# Surrogate-model predictions for real and hypothetical materials (not calculations)

We ran an ML model of a dielectric-dependent hybrid + SOC on β-Al₁.₂₅In₀.₅Ga₀.₂₅O₃/β-(InₓGa₁₋ₓ)₂O₃ (x = 0.25) grown on β-AlGaO₃(−201) (remark: this method failed a lab check) and found that its hole barrier from the first layer into the second is -0.23 eV. When the Tl(0001)–ZnF₂(110) interface is calculated with ML-r2SCAN+rVV10 (remark: this method failed a lab check), the work of separation is 0.50 J/m². We ran ML-r²SCAN on the (10-10) surface of K3MgNp2O9 in P-3m1 and found that its surface energy is 0.69 J/m². When RbLi6SbO6 in R-3m is calculated with ML-r²SCAN, the formation energy is -2.00 eV per atom. When Al₁₀CuRh₈Br in Pmmm, no. 47 is calculated with ML-r²SCAN, the plasma frequency is 3.92 eV. We ran ML-r²SCAN on an amorphous SiO₂/HfO₂ gate stack with 75% Gd–25% Sc oxide dipole layer (remark: a learned potential made the glass; this method failed a lab check; the HfO2 is largely crystalline) and found that its threshold shift is -0.380 V. When Mn₂Ti₃O₈ in C2/m, no. 12 is calculated with ML-r2SCAN+U and HSE06, the static dielectric constant is 37.9. We ran ML-r2SCAN+rVV10 on TaLaAlOx glass (Ta:La:Al = 64:22:14) (remark: a learned potential made the glass) and found that its formation energy is -3.24 eV/atom.